Machine-learning estimates for materials that may not exist.

ML-r2SCAN+rVV10 gives Ru2Mg2Sb3 (space group C2/m) a transverse sound velocity of 2.49 km/s.
ML-r2SCAN+U gives SrV10O15 (space group Cmce) a vibrational Helmholtz free energy at 1000 K of -190 meV/atom.
ML-r2SCAN gives Y5Pt2 (space group C2/c) a modulus of elasticity of 52 GPa.
ML-r2SCAN gives Ba3U2O6N2 (space group R-3m) an elastic anisotropy index Aᵁ of 0.62.
ML-r2SCAN+rVV10 predicts that Sc4Sn6GeAs3Se6 (space group C2/m) has a Poisson ratio of 0.268.
ML-r2SCAN gives Ho3CoCu (space group C2/m) (remark: 4f moments left out) a largest spin magnetic moment in an atom-centered sphere of 0.90 Bohr magnetons.
ML-r2SCAN predicts that CeRh2Si2 (space group I4/mmm) has a ρ_0λ along the best axis of 15.0 ×10⁻¹⁶ Ω m².
ML-r2SCAN shifted to the HSE06 gap predicts that Li6O(SeO4)2 (space group Fm-3m) has an ideal PCE at 0.5 μm absorber thickness (direct transitions only) of 0.0 %.